A fitted model's guesses for possibly hypothetical materials (not first-principles results).

We ran ML-r2SCAN+rVV10 on amorphous Si60P21Hf19 oxynitride with 41% N (remark: a learned potential made the glass) and found that its formation energy is -2.15 eV/atom. When B0.45Si0.42La0.13O1.71 glass is calculated with ML-r2SCAN+rVV10 (remark: a learned potential made the glass), the formation energy is -2.90 eV/atom. When Si0.5P0.45B0.05O2.2 glass is calculated with ML-r2SCAN+rVV10 (remark: a learned potential made the glass), the formation energy is -2.61 eV/atom. We ran ML-r²SCAN on Fe0.64Co0.23B0.13 glass (remark: a learned potential made the glass) and found that its formation energy is 0.05 eV/atom. When Sn0.84Zn0.11Ga0.05O1.86 glass is calculated with ML-r2SCAN+rVV10 (remark: a learned potential made the glass), the formation energy is -1.73 eV/atom. We ran ML-r2SCAN+rVV10 on Sn0.49In0.31W0.2O2.04 glass (remark: a learned potential made the glass) and found that its formation energy is -1.87 eV/atom. When Se0.39As0.37S0.24 glass is calculated with ML-r2SCAN+rVV10 (remark: a learned potential made the glass), the formation energy is -0.03 eV/atom. When Sb0.35Ge0.28S0.27Te0.1 glass is calculated with ML-r2SCAN+rVV10 (remark: a learned potential made the glass), the formation energy is -0.02 eV/atom. We ran ML-r2SCAN+rVV10 on silicon barium oxynitride glass (Si0.89Ba0.11O0.945N0.63) (remark: a learned potential made the glass) and found that its formation energy is -2.18 eV/atom. When Zr0.37La0.33Ca0.3O1.53 glass is calculated with ML-r2SCAN+rVV10 (remark: a learned potential made the glass), the formation energy is -3.57 eV/atom. We ran ML-r2SCAN+rVV10 on Te0.84Sn0.16Ox glass (remark: a learned potential made the glass) and found that its formation energy is -1.21 eV/atom. We ran ML-r2SCAN+rVV10 on Ni0.89Si0.11 glass (density 2.207 g/cm³) (remark: a learned potential made the glass) and found that its formation energy is 0.05 eV/atom. When amorphous As16Te45S39 is calculated with ML-r2SCAN+rVV10 (remark: a learned potential made the glass), the formation energy is 0.07 eV/atom. We ran ML-r2SCAN+rVV10 on Zr0.4H0.32Ta0.21N0.07 glass (density 2.643 g/cm³) (remark: a learned potential made the glass) and found that its formation energy is -0.26 eV/atom. When B0.86Mg0.14O1.43 glass is calculated with ML-r2SCAN+rVV10 (remark: a learned potential made the glass), the formation energy is -2.61 eV/atom. When amorphous Ta41Ge38Al21 oxide is calculated with ML-r2SCAN+rVV10 (remark: a learned potential made the glass), the formation energy is -2.56 eV/atom.